CaO2 (C2/c) by ML-DFT (r2SCAN) -> stabilisation energy of the electron polaron 270 meV
InTlTeS2 (Cmc21) by ML-r2SCAN+rVV10 and r2SCAN -> stabilisation energy of the electron polaron 21 meV
Na2InIrS4 (R-3m) by ML-DFT (r2SCAN) -> stabilisation energy of the electron polaron 37 meV
rhombohedral BeMgSSe (R3m, no. 160) by ML-DFT (r2SCAN) -> stabilisation energy of the electron polaron 42 meV
monoclinic Ag₂MgS₂Se₂Si₇Te₉ (C2, no. 5) by ML-DFT (r2SCAN) -> stabilisation energy of the electron polaron 14 meV
Ag2GeP2 (I-42d) by ML-DFT (r2SCAN) -> stabilisation energy of the electron polaron 3 meV
ReBr3 (R-3m) by ML-r2SCAN+rVV10 and r2SCAN -> stabilisation energy of the electron polaron 53 meV
orthorhombic CaIn₂O₄ (Cmce, no. 64) by ML-DFT (r2SCAN) -> stabilisation energy of the electron polaron 87 meV